# Learned estimates of DFT results

Within ML-r2SCAN, from the Fermi surface, Mo1 N2 Nb1 Zr1 (No. 26) is found to have an average Drude plasma frequency of 4.01 eV.
Fe1 Pt4 (No. 87) was studied in ML-r2SCAN, where its intraband plasma frequency equals 4.15 eV.
Au3 Pt2 Sr1 (No. 191) was studied in ML-r2SCAN, where its intraband plasma frequency equals 5.00 eV.
Within ML-r2SCAN, K2Na2VMo3O12 (Fmmm) is found to have an intraband plasma frequency of 2.98 eV.
Mg2Sc2In8Ga2Ir (I-4m2) was studied in ML-r2SCAN, where its intraband plasma frequency equals 3.93 eV.
Within ML-r2SCAN, NaAu2Tl (Pmma) is found to have an intraband plasma frequency of 5.04 eV.
Within ML-r2SCAN, Ga3 La2 Pd4 Zn1 (No. 1) is found to have an intraband plasma frequency of 3.71 eV.
Hf2Ti2Fe5CoNi2Ir2 (P4mm) was studied in ML-r2SCAN, where its intraband plasma frequency equals 3.16 eV.
Ag1 Ga2 In6 (No. 12) was studied in ML-r2SCAN, where its intraband plasma frequency equals 6.86 eV.
Cr1 Ge1 Zr1 (No. 187) was studied in ML-r2SCAN, where its intraband plasma frequency equals 2.87 eV.
Within ML-r2SCAN, C2 Ge1 In1 W4 (No. 166) is found to have an intraband plasma frequency of 4.62 eV.
YZrSc4Si4 (P4/mmm) was studied in ML-r2SCAN, where its intraband plasma frequency equals 2.32 eV.
Co1 Sc3 Sn2 (No. 62) was studied in ML-r2SCAN, where its intraband plasma frequency equals 1.39 eV.
Na4 P6 Pd6 Ru1 (No. 82) was studied in ML-r2SCAN, where its intraband plasma frequency equals 3.07 eV.
Within ML-r2SCAN, Co1 Pd8 Ru1 (No. 87) is found to have an intraband plasma frequency of 4.04 eV.
Within ML-r2SCAN, Sc3TeK (P21/m) is found to have an intraband plasma frequency of 1.34 eV.